Estimated by a model fitted to DFT

hexagonal GaN, tungsten substitutional on gallium paired with an interstitial iron atom; estimated DFT-HSE06 (remark: shallow levels aren't counted); ε(+2/+3) − Ev 1.38 eV